Predictions of a model fitted to DFT for known or invented materials

ScRu in contact with AlGaAs$_2$(110) / ML-r2SCAN with HSE06 band edges (remark: this method failed a lab check) / electron barrier 0.7 eV
TiZn$_2$ in contact with Si(001), with segregated In / ML-r2SCAN with HSE06 band edges (remark: this method failed a lab check) / electron barrier 0.4 eV
YZn$_{12}$ in contact with GaSb(110) / ML-r2SCAN with HSE06 band edges (remark: this method failed a lab check) / electron barrier 0.3 eV
TiRh$_3$ in contact with AlN(10-10) / ML-r2SCAN with HSE06 band edges (remark: this method failed a lab check) / electron barrier 2.9 eV
Cd in contact with AlGaN$_2$(0001) / ML-r2SCAN with HSE06 band edges (remark: this method failed a lab check) / electron barrier 1.4 eV
Zr$_2$Cu in contact with CdS(000-1) / ML-r2SCAN with HSE06 band edges (remark: this method failed a lab check) / electron barrier 0.2 eV
Ca$_5$Sb$_3$ in contact with β-Ga$_2$O$_3$(-201) / ML-r2SCAN with HSE06 band edges (remark: this method failed a lab check) / electron barrier -0.2 eV
IrSi in contact with GaN(0001) / ML-r2SCAN with HSE06 band edges (remark: this method failed a lab check) / electron barrier 1.0 eV
Mo$_2$B in contact with CdSe(000-1) / ML-r2SCAN with HSE06 band edges (remark: this method failed a lab check) / electron barrier 0.2 eV
Ti$_3$AlC$_2$ in contact with H-terminated diamond(110) / ML-r2SCAN with HSE06 band edges (remark: this method failed a lab check) / electron barrier 4.9 eV
Ti$_2$Ga in contact with AlGaN$_2$(000-1) / ML-r2SCAN with HSE06 band edges (remark: this method failed a lab check) / electron barrier 1.3 eV
ZrW$_2$ in contact with GaN(000-1) / ML-r2SCAN with HSE06 band edges (remark: this method failed a lab check) / electron barrier 0.4 eV
TiOs in contact with 6H-SiC(0001) / ML-r2SCAN with HSE06 band edges (remark: this method failed a lab check) / electron barrier 0.9 eV
GdB$_2$ in contact with diamond(110) / ML-r2SCAN with HSE06 band edges (remark: this method failed a lab check; 4f levels left out) / electron barrier 4.2 eV
PtSn$_2$ in contact with SiGe(110) / ML-r2SCAN with HSE06 band edges (remark: this method failed a lab check) / electron barrier 0.8 eV
ZrCr$_2$ in contact with BAs(110) / ML-r2SCAN with HSE06 band edges (remark: this method failed a lab check) / electron barrier 1.2 eV
VNi$_2$Ga in contact with H-terminated diamond(001) / ML-r2SCAN with HSE06 band edges (remark: this method failed a lab check) / electron barrier 4.9 eV
ZrPt$_3$ in contact with BeTe(001) / ML-r2SCAN with HSE06 band edges (remark: this method failed a lab check) / electron barrier 1.9 eV
RhBi in contact with Cd$_2$SeTe(001) / ML-r2SCAN with HSE06 band edges (remark: this method failed a lab check) / electron barrier 0.1 eV
Ni2In on 6H-SiC(000-1) / ML-r2SCAN with HSE06 band edges (remark: this method failed a lab check) / electron barrier 1.2 eV
Ti$_2$Ga in contact with c-BN(001) / ML-r2SCAN with HSE06 band edges (remark: this method failed a lab check) / electron barrier 2.9 eV
CaSi$_2$ in contact with GaN(000-1) / ML-r2SCAN with HSE06 band edges (remark: this method failed a lab check) / electron barrier 0.6 eV
Mo3Si on 6H-SiC(0001) / ML-r2SCAN with HSE06 band edges (remark: this method failed a lab check) / electron barrier 0.9 eV
NbCr$_2$ in contact with 4H-SiC(0001) / ML-r2SCAN with HSE06 band edges (remark: this method failed a lab check) / electron barrier 1.3 eV
ZrAs on β-Ga2O3(100) / ML-r2SCAN with HSE06 band edges (remark: this method failed a lab check) / electron barrier 0.1 eV
Ni$_5$Ga$_3$ in contact with GaAs(110) / ML-r2SCAN with HSE06 band edges (remark: this method failed a lab check) / electron barrier 0.6 eV
Hf$_5$Si$_3$ in contact with ZnO(000-1) / ML-r2SCAN with HSE06 band edges (remark: this method failed a lab check) / electron barrier 0.1 eV
MgCu$_2$ in contact with ZnO(000-1) / ML-r2SCAN with HSE06 band edges (remark: this method failed a lab check) / electron barrier 0.2 eV
PdAs2 on Si(001) / ML-r2SCAN with HSE06 band edges (remark: this method failed a lab check) / electron barrier 0.6 eV
Nb3In on Si(111), with segregated P / ML-r2SCAN with HSE06 band edges (remark: this method failed a lab check) / electron barrier 0.4 eV
In in contact with ZnTe(110) / ML-r2SCAN with HSE06 band edges (remark: this method failed a lab check) / electron barrier 1.1 eV
VB in contact with GaSb(110) / ML-r2SCAN with HSE06 band edges (remark: this method failed a lab check) / electron barrier 0.2 eV